Estimates for ideal, clean interfaces

the cubic Cu3Au(110)/rhombohedral B(01-12) interface was studied in ML-r²SCAN+rVV10 (remark: this method failed a lab check: work of separation), where its W_sep equals 3.25 J/m².
Pbcn Mo2C(010) on Fm-3m Al(110) was studied in ML-r²SCAN+rVV10, where its W_sep equals 3.96 J/m².
Pbcn Mo2C(010) on P6/mmm FeSn(0001) was studied in ML-r²SCAN+rVV10, where its W_sep equals 4.16 J/m².
CuPd(110) on Si-ended Mo5Si3(110) (W5Si3 structure) was studied in ML-r²SCAN+rVV10 (remark: this method has passed no lab check, and failed one on pairs that react), where its W_sep equals 3.58 J/m².
Within ML-r²SCAN+rVV10, the orthorhombic Ru4Si3(001)/orthorhombic Bi2SiO5(110) interface (remark: this method failed a lab check: work of separation) is found to have a W_sep of 2.07 J/m².
Within ML-r²SCAN+rVV10, the cubic Pb(110)/rhombohedral InSe(0001) interface (remark: this method failed a lab check: work of separation) is found to have a W_sep of 0.35 J/m².
Fddd Sc2Se3(001) on Fm-3m CdF2(111) was studied in ML-r²SCAN+rVV10, where its W_sep equals 0.93 J/m².
the orthorhombic SrRuO3(010)/orthorhombic Ru2Si(001) interface was studied in ML-r²SCAN+rVV10, where its W_sep equals 2.8 J/m².
Within ML-r²SCAN+rVV10, the tetragonal AgLaOS(001)/cubic RbF(100) interface is found to have a W_sep of 0.78 J/m².
Within ML-r²SCAN+rVV10, I4/mmm K2HgO2(001) on P21/c TaON(111) is found to have a W_sep of 0.41 J/m².
Within ML-r²SCAN+rVV10, the orthorhombic LaRh(010)/orthorhombic YGe3(001) interface is found to have a W_sep of 1.93 J/m².
Within ML-r²SCAN+rVV10, the cubic TbAs(100)/orthorhombic BaPdS2(010) interface (remark: this method failed a lab check: work of separation) is found to have a W_sep of 0.71 J/m².
Within ML-r²SCAN+rVV10, I4/mmm WSi2(001) on Pnma SrCaGe(001) (remark: this method failed a lab check: work of separation) is found to have a W_sep of 1.77 J/m².
Within ML-r²SCAN+rVV10, Pm-3m LiTl(100) on P4132 Ta3Al2C(100) is found to have a W_sep of 2.15 J/m².
Within ML-r²SCAN+rVV10, P63/mmc Ti3SiC2(0001) on F-43m ZnSe(110) (remark: this method failed a lab check: work of separation) is found to have a W_sep of 2.71 J/m².
Within ML-r²SCAN+rVV10, P-3m1 SrZn2As2(0001) on R-3m Bi2Te2Se(0001) is found to have a W_sep of 0.49 J/m².
Within ML-r²SCAN+rVV10, the cubic PrMg2(111)/hexagonal AlN(0001)A interface (remark: this method failed a lab check: work of separation) is found to have a W_sep of 3.24 J/m².
the cubic LaSn3(111)/cubic NiSi2(111) interface was studied in ML-r²SCAN+rVV10, where its W_sep equals 1.73 J/m².
Within ML-r²SCAN+rVV10, the trigonal PtTe2(0001)/tetragonal AgGaSe2(101) interface (remark: this method failed a lab check: work of separation) is found to have a W_sep of 0.35 J/m².
the orthorhombic ZrPtGe(001)/orthorhombic La4O4Se3(100) interface was studied in ML-r²SCAN+rVV10 (remark: this method failed a lab check: work of separation), where its W_sep equals 1.61 J/m².
the cubic NbO(110)/tetragonal ScPO4(100) interface was studied in ML-r²SCAN+rVV10 (remark: this method failed a lab check: work of separation), where its W_sep equals 1.4 J/m².
the cubic Pd3Sn(111)/trigonal BaMg2Sb2(0001) interface was studied in ML-r²SCAN+rVV10 (remark: this method failed a lab check: work of separation), where its W_sep equals 1.43 J/m².
the hexagonal Be(10-11)/cubic LaMg2(110) interface was studied in ML-r²SCAN+rVV10, where its W_sep equals 2.23 J/m².
Pm-3m ScPd3(110) on F-43m GaAs(110) was studied in ML-r²SCAN+rVV10 (remark: this method failed a lab check: work of separation), where its W_sep equals 2.22 J/m².